Machine-learning estimates for real and hypothetical materials (not first-principles results).

When the β-AlInxGa1−xO3 (x = 0.25)/β-Al0.5In0.25Ga1.25O3 heterojunction, pseudomorphic on β-Al0.5Ga1.5O3(001) is calculated with an ML model of a dielectric-dependent hybrid+SOC (remark: this method failed a lab check), the conduction-band edge of β-Al0.5In0.25Ga1.25O3 above that of β-AlIn0.25Ga0.75O3 is -0.35 eV.
We ran an ML model of a dielectric-dependent hybrid+SOC on the KxAg1−xNbO3 (x = 0.5)/NaTaO3 heterojunction, pseudomorphic on CaTiO3(001) (remark: this method failed a lab check) and found that its conduction-band edge of NaTaO3 above that of K0.5Ag0.5NbO3 is 1.04 eV.
When the β-Al1.5In0.25Ga0.25O3/β-AlxIn1−xGaO3 (x = 0.5) heterojunction, pseudomorphic on β-In0.25Ga1.75O3(−201) is calculated with an ML model of a dielectric-dependent hybrid+SOC (remark: this method failed a lab check), the conduction-band edge of β-Al0.5In0.5GaO3 above that of β-Al1.5In0.25Ga0.25O3 is -0.78 eV.
When the β-(InxGa1−x)2O3 (x = 0.125)/β-AlInxGa1−xO3 (x = 0.5) heterojunction, pseudomorphic on β-Al0.25Ga1.75O3(001) is calculated with an ML model of a dielectric-dependent hybrid+SOC (remark: this method failed a lab check), the conduction-band edge of β-AlIn0.5Ga0.5O3 above that of β-In0.25Ga1.75O3 is 0.27 eV.
When SrZr0.75Ge0.25O3/K0.5Na0.5Nb0.5Sb0.5O3 on SrTiO3(001) is calculated with an ML model of a dielectric-dependent hybrid+SOC (remark: this method failed a lab check), the conduction-band edge of K0.5Na0.5Nb0.5Sb0.5O3 above that of SrZr0.75Ge0.25O3 is -1.44 eV.
When the β-AlGaO3/β-Ga2O3 heterojunction, pseudomorphic on β-In0.25Ga1.75O3(010) is calculated with an ML model of a dielectric-dependent hybrid+SOC (remark: this method failed a lab check), the conduction-band edge of β-Ga2O3 above that of β-AlGaO3 is -1.02 eV.
When La0.5Bi0.5InO3/PbSnO3 on PbSnO3(001) is calculated with an ML model of a dielectric-dependent hybrid+SOC (remark: this method failed a lab check), the conduction-band edge of PbSnO3 above that of La0.5Bi0.5InO3 is -1.05 eV.
When the β-AlxIn1−xGaO3 (x = 0.75)/β-(AlxGa1−x)2O3 (x = 0.375) heterojunction, pseudomorphic on β-Al0.5Ga1.5O3(−201) is calculated with an ML model of a dielectric-dependent hybrid+SOC (remark: this method failed a lab check), the conduction-band edge of β-Al0.75Ga1.25O3 above that of β-Al0.75In0.25GaO3 is 0.09 eV.
When Na0.5Ag0.5TaO3/CaSn0.25Ti0.75O3 on KTaO3(001) is calculated with an ML model of a dielectric-dependent hybrid+SOC (remark: this method failed a lab check), the conduction-band edge of CaSn0.25Ti0.75O3 above that of Na0.5Ag0.5TaO3 is -0.03 eV.
We ran an ML model of a dielectric-dependent hybrid+SOC on KNbO3/Ba0.5Sr0.5ZrO3 on LSAT(001) (remark: this method failed a lab check) and found that its conduction-band edge of Ba0.5Sr0.5ZrO3 above that of KNbO3 is 2.31 eV.
When the SrSnO3/Ba0.5Sr0.5Zr0.75Sn0.25O3 heterojunction, pseudomorphic on BaSn0.5Ge0.5O3(001) is calculated with an ML model of a dielectric-dependent hybrid+SOC (remark: this method failed a lab check), the conduction-band edge of Ba0.5Sr0.5Zr0.75Sn0.25O3 above that of SrSnO3 is 1.82 eV.
We ran an ML model of a dielectric-dependent hybrid+SOC on the SrxPb1−xTiO3 (x = 0.5)/YxBi1−xScO3 (x = 0.5) heterojunction, pseudomorphic on AgSbO3(001) (remark: this method failed a lab check) and found that its conduction-band edge of Y0.5Bi0.5ScO3 above that of Sr0.5Pb0.5TiO3 is 1.54 eV.
We ran an ML model of a dielectric-dependent hybrid+SOC on the KxNa1−xTaO3 (x = 0.5)/LaAlxIn1−xO3 (x = 0.5) heterojunction, pseudomorphic on CaHf0.75Ti0.25O3(001) (remark: this method failed a lab check) and found that its conduction-band edge of LaAl0.5In0.5O3 above that of K0.5Na0.5TaO3 is 2.51 eV.
When the SrxPb1−xTiO3 (x = 0.5)/KNbO3 heterojunction, pseudomorphic on LSAT(001) is calculated with an ML model of a dielectric-dependent hybrid+SOC (remark: this method failed a lab check), the conduction-band edge of KNbO3 above that of Sr0.5Pb0.5TiO3 is -0.72 eV.
We ran an ML model of a dielectric-dependent hybrid+SOC on the SrSnO3/BaHfxTi1−xO3 (x = 0.75) heterojunction, pseudomorphic on GdYO3(001) (remark: this method failed a lab check) and found that its conduction-band edge of BaHf0.75Ti0.25O3 above that of SrSnO3 is 0.68 eV.
We ran an ML model of a dielectric-dependent hybrid+SOC on the SrGeO3/KTaO3 heterojunction, pseudomorphic on SrGeO3(001) (remark: this method failed a lab check) and found that its conduction-band edge of KTaO3 above that of SrGeO3 is 1.01 eV.
We ran an ML model of a dielectric-dependent hybrid+SOC on the PbHfO3/SrxPb1−xHfO3 (x = 0.5) heterojunction, pseudomorphic on Sr0.5Pb0.5ZrO3(001) (remark: this method failed a lab check) and found that its conduction-band edge of Sr0.5Pb0.5HfO3 above that of PbHfO3 is 0.87 eV.
When LaAl0.25Y0.75O3/BaTiO3 on K0.5Na0.5TaO3(001) is calculated with an ML model of a dielectric-dependent hybrid+SOC (remark: this method failed a lab check), the conduction-band edge of BaTiO3 above that of LaAl0.25Y0.75O3 is -3.32 eV.
When β-Al0.75Ga1.25O3/β-Al1.25Ga0.75O3 on β-AlGaO3(−201) is calculated with an ML model of a dielectric-dependent hybrid+SOC (remark: this method failed a lab check), the conduction-band edge of β-Al1.25Ga0.75O3 above that of β-Al0.75Ga1.25O3 is 0.48 eV.
When the LaxBi1−xScO3 (x = 0.5)/KxNa1−xSbO3 (x = 0.5) heterojunction, pseudomorphic on SrTiO3(001) is calculated with an ML model of a dielectric-dependent hybrid+SOC (remark: this method failed a lab check), the conduction-band edge of K0.5Na0.5SbO3 above that of La0.5Bi0.5ScO3 is -2.90 eV.
When the PbGeO3/PbZrxGe1−xO3 (x = 0.25) heterojunction, pseudomorphic on BaTiO3(001) is calculated with an ML model of a dielectric-dependent hybrid+SOC (remark: this method failed a lab check), the conduction-band edge of PbZr0.25Ge0.75O3 above that of PbGeO3 is 2.20 eV.
We ran an ML model of a dielectric-dependent hybrid+SOC on the BaSnO3/La0.5Y0.5Al0.25Sc0.75O3 heterojunction, pseudomorphic on Ba0.5Sr0.5ZrO3(001) (remark: this method failed a lab check) and found that its conduction-band edge of La0.5Y0.5Al0.25Sc0.75O3 above that of BaSnO3 is 3.49 eV.
When the β-Al0.5In0.25Ga1.25O3/β-Al1.5In0.25Ga0.25O3 heterojunction, pseudomorphic on β-In0.5Ga1.5O3(001) is calculated with an ML model of a dielectric-dependent hybrid+SOC (remark: this method failed a lab check), the conduction-band edge of β-Al1.5In0.25Ga0.25O3 above that of β-Al0.5In0.25Ga1.25O3 is 0.61 eV.
We ran an ML model of a dielectric-dependent hybrid+SOC on CaTiO3/KTaO3 on BiScO3(001) (remark: this method failed a lab check) and found that its conduction-band edge of KTaO3 above that of CaTiO3 is -0.13 eV.